Machine-learning estimates, not calculations

At the estimated HSE06 level, the nearest-neighbour pair of a single Fe interstitial and F occupying one C site in 4H-SiC shows a binding energy (positive if they attract) (F_C(-1) + Fe_i(0) → F_C–Fe_i(-1)) of 2.13 eV.

At the ML-HSE06 level, a complex of a Ti_Mo substitution and a Cl interstitial in molybdenite (MoS2) (P63/mmc) shows a binding energy with pair and constituents neutral of 1.81 eV.

At the estimated HSE06 level, a single C atom replacing O next to the Mn_Ti substitutional defect in anatase TiO2 (remark: shallow levels aren't counted) shows a 0/-3 charge-state transition energy above the VBM of 3.57 eV.

At the ML-estimated r2SCAN level, diffusing Ga interstitials in charge state +3 in bixbyite In2O3 shows an activation energy for migration of 1.02 eV.

At the ML-predicted HSE06 level, the 1NN complex of a single Fe atom replacing Al with As at a site normally held by N in w-AlN shows a pair binding energy (As_N(0) + Fe_Al(-1) → As_N–Fe_Al(-1)) of 0.52 eV.

At the ML-predicted HSE06 level, Mg in place of one Ca atom beside a C_F substitution in CaF2 (Fm-3m) shows a binding energy of the complex formed via C_F(+1) + Mg_Ca(0) → C_F–Mg_Ca(+1) of 0.93 eV.

At the ML-HSE06 level, a N interstitial beside a Cu atom occupying a Hf site in monoclinic HfO2 shows a binding energy (positive if they attract) (between neutral defects) of 4.3 eV.

At the ML-predicted HSE06 level, a tin-site vacancy neighboring vanadium in an interstitial position in tetragonal rutile tin dioxide shows an E_bind (Fermi energy at mid-gap, positive if bound) of 4.43 eV.

According to surrogate HSE06, a barium-on-aluminum substitution next to vanadium in an interstitial position in alpha-Al₂O₃ (R3̄c) has a binding energy of the complex for neutral defects (energy released on pairing) of 5.63 eV.

At the estimated HSE06 level, the nearest-neighbour configuration of S on the O sublattice and substitutional W on the Ga site in β-Ga2O3 shows an energy lowering upon pairing, S_O(0) + W_Ga(+1) → S_O–W_Ga(+1) of -0.07 eV.

At the surrogate r2SCAN level, mobile interstitial Ti in the +4 charge state in ZrO2 (tetragonal) shows an energy barrier for diffusion (excluding formation) of 2.5 eV.

According to ML-predicted HSE06, S at a site normally held by Ge in the first coordination shell of Pd occupying one Ge site in diamond-cubic Ge (Fd-3m) has an energy lowering upon pairing, Pd_Ge(0) + S_Ge(+1) → Pd_Ge–S_Ge(+1) of 1.29 eV.

At the estimated HSE06 level, titanium substituting for gallium beside germanium at a gallium site in α-GaN shows a binding energy (positive if they attract) (between neutral defects) of 0.04 eV.

At the estimated HSE06 level, the nearest-neighbour pair of the Sb-on-Si substitution and the Na_i defect in silicon shows a binding energy at E_F = the conduction band's bottom of -0.05 eV.

According to surrogate HSE06, a single Ti atom replacing Ge immediately neighbouring Ti at a site normally held by Ge in rutile GeO2 has a binding energy for E_F pinned at mid-gap of 0.09 eV.

At the ML-HSE06 level, one Si atom in place of a host Ce atom and the Ba-on-Ce substitution side by side in ceria (CeO2) (Fm-3m) shows a binding energy (positive if they attract) (Ba_Ce(-1) + Si_Ce(0) → Ba_Ce–Si_Ce(-1)) of 0.91 eV.

At the ML-estimated HSE06 level, a V_Ga vacancy beside indium at a gallium site in zinc-blende GaP (remark: shallow levels aren't counted) shows a 0/-1 thermodynamic level (from VBM) of 0.52 eV.

At the ML-estimated HSE06 level, the first-neighbour pair formed by one Y atom in place of a host Zn atom and Cu occupying one Zn site in wurtzite ZnO shows a binding energy (Fermi level at mid-gap) of 0.11 eV.

At the surrogate r2SCAN level, the Pt_Si–V_Si complex in CoSi2 (Fm-3m) (fluorite-type) shows a kinetic barrier to long-range diffusion of 2.03 eV.

According to ML-estimated HSE06, the Se_N-Cu_i complex in Si2N2O (Cmc21) has a pair binding energy for a Fermi level at the valence band's top of -1.3 eV.

At the ML-HSE level, a pair made of C incorporated on the Be sublattice and the vanadium interstitial in wurtzite BeO (P63mc) shows an Eb (positive means attraction) for C_Be^3- + vanadium_i^- -> (C_Be-vanadium_i)^4- of 4.35 eV.

At the ML-HSE06 level, a Co atom at an interstitial site beside P on the O site in litharge-type SnO shows a binding energy when E_F lies at mid-gap of 0.81 eV.

At the estimated HSE06 level, a F atom at an interstitial site beside Na on the Zn site in InGaZnO4 (P2/m) (an ordered alloy) shows a defect-pair binding energy for Na_Zn(-1) + F_i(0) → Na_Zn–F_i(-1) of 0.71 eV.

At the ML-HSE06 level, a Ti_Al substitution paired with a C_i interstitial in zinc-blende AlAs (F-43m) (remark: shallow levels aren't counted) shows a ε(-1/-2) − E_V of 2.09 eV.